- K₄CdP₂ [P2₁/m]: ML-HSE06 hybrid DFT predicted bandgap energy 1.2 eV
- CdMn₂S₃ [Cc]: ML-GW (G0W0@HSE06) predicted bandgap energy 3.5 eV
- K2PtAs2Se6 [P-3]: ML-HSE06 hybrid DFT predicted bandgap energy 1.3 eV
- Sr₂HgO₂Br₂ [C2/m]: ML-HSE06 hybrid DFT predicted bandgap energy 4.5 eV
- Rb6MgGe6Si2 [Fmm2]: ML-HSE06 hybrid DFT predicted bandgap energy 1.9 eV
- Ga₃As₂P [P3m1]: ML-HSE06 hybrid DFT predicted bandgap energy 1.7 eV
- Pd7GeSb2In2 [I4/mmm]: ML-HSE06 hybrid DFT predicted bandgap energy 0.0 eV
- BaCu₄S₄ [P3̄m1]: ML-HSE06 hybrid DFT predicted bandgap energy 0.0 eV
- Be9Tl4In2O12 [I-42m]: ML-HSE06 hybrid DFT predicted bandgap energy 0.4 eV
- InGaAg₂AuSe₅ [I4̄]: ML-QSGW predicted bandgap energy 0.2 eV
- hafnium monosulfide (HfS) [Pnma]: ML-HSE06 hybrid DFT predicted bandgap energy 0.0 eV
- Rb₂Li₃TiCrN₄O₃ [P2₁]: ML-HSE06 hybrid DFT predicted bandgap energy 2.1 eV